ML estimates for real and hypothetical materials.

[ML-DFT-r2SCAN] amorphous Sn83As11Zr6 oxide (remark: a learned potential made the glass): static dielectric constant ε0 = 14.5
[ML-DFT-r2SCAN] a-Zn-In-Hf-Al-O (cation ratio Zn:In:Hf:Al = 30:26:23:21) (remark: a learned potential made the glass): static dielectric constant ε0 = 14.6
[ML-DFT-r2SCAN] amorphous In61Te39 oxide (remark: a learned potential made the glass): static dielectric constant ε0 = 16.9
[ML-DFT-r2SCAN] a-Zn-Ga-Sn-O (cation ratio Zn:Ga:Sn = 51:29:20) (remark: a learned potential made the glass): static dielectric constant ε0 = 13.3
[ML-DFT-r2SCAN] a-Mg₄₄.₉Al₅.₆O₄₂.₁N₇.₄ (remark: a learned potential made the glass): static dielectric constant ε0 = 10.2
[ML-DFT-r2SCAN] amorphous Sb9S23Te46Si22 (remark: a learned potential made the glass): static dielectric constant ε0 = 13.2
[ML-DFT-r2SCAN] a-Sn-Al-O (cation ratio Sn:Al = 59:41) (remark: a learned potential made the glass): static dielectric constant ε0 = 12.6
[ML-DFT-r2SCAN] a-Zn-Ge-In-Ga-O (cation ratio Zn:Ge:In:Ga = 51:24:13:12) (remark: a learned potential made the glass): static dielectric constant ε0 = 12.0
[ML-DFT-r2SCAN] amorphous Si67Ti26Sr7 oxide (remark: a learned potential made the glass): static dielectric constant ε0 = 6.90
[ML-DFT-r2SCAN] amorphous Al56Ni44 oxide (remark: a learned potential made the glass): static dielectric constant ε0 = 10.0
[ML-DFT-r2SCAN] a-Al-B-Si-O (cation ratio Al:B:Si = 48:45:7) (remark: a learned potential made the glass): static dielectric constant ε0 = 5.69
[ML-DFT-r2SCAN] a-Al-Zn-Sn-O (cation ratio Al:Zn:Sn = 49:31:20) (remark: a learned potential made the glass): static dielectric constant ε0 = 11.2
[ML-DFT-r2SCAN] a-Si-P-Te-O (cation ratio Si:P:Te = 68:16:16) (remark: a learned potential made the glass): static dielectric constant ε0 = 5.54
[ML-DFT-r2SCAN] a-B-Al-La-Ti-O (cation ratio B:Al:La:Ti = 48:25:16:11) (remark: a learned potential made the glass): static dielectric constant ε0 = 9.7
[ML-DFT-r2SCAN] a-La-Hf-Zr-Lu-O (cation ratio La:Hf:Zr:Lu = 47:27:16:10) (remark: a learned potential made the glass): static dielectric constant ε0 = 22.5
[ML-DFT-r2SCAN] a-Ca₂₃.₄Si₂₀.₈O₃₇.₄N₁₈.₄ (remark: a learned potential made the glass): static dielectric constant ε0 = 11.3
[ML-DFT-r2SCAN] amorphous B48Si40Y12 oxide (remark: a learned potential made the glass): static dielectric constant ε0 = 5.14
[ML-DFT-r2SCAN] amorphous Al/Si-doped In₂O₃ (11 cation % Al and 7 cation % Si) (remark: a learned potential made the glass): static dielectric constant ε0 = 14.6
[ML-DFT-r2SCAN] amorphous In69Zn18W13 oxide (remark: a learned potential made the glass): static dielectric constant ε0 = 17.1
[ML-DFT-r2SCAN] amorphous Ta/Zn-doped SnO₂ (8 cation % Ta and 6 cation % Zn) (remark: a learned potential made the glass): static dielectric constant ε0 = 15.1
[ML-DFT-r2SCAN] a-B-Si-Ti-O (cation ratio B:Si:Ti = 54:34:12) (remark: a learned potential made the glass): static dielectric constant ε0 = 4.42
[ML-DFT-r2SCAN] a-Si-Al-Ca-O (cation ratio Si:Al:Ca = 53:25:22) (remark: a learned potential made the glass): static dielectric constant ε0 = 6.68
[ML-DFT-r2SCAN] amorphous Te75Ti25 oxide (remark: a learned potential made the glass): static dielectric constant ε0 = 24.1
[ML-DFT-r2SCAN] a-Zr-Hf-Mg-Al-O (cation ratio Zr:Hf:Mg:Al = 35:27:21:17) (remark: a learned potential made the glass): static dielectric constant ε0 = 17.7